Rough figures, taken from calculations and perturbed at random

We ran approximate HSE06 on a complex of a S_O substitution and Y in place of one Hf atom in m-HfO2 (remark: S_O–Y_Hf(+7) may not be converged; S_O(+8) may not be converged; a level of S_O–Y_Hf may be missing) and found that its binding energy (positive if they attract) (S_O(+8) + Y_Hf(-1) → S_O–Y_Hf(+7)) is 1.78 eV.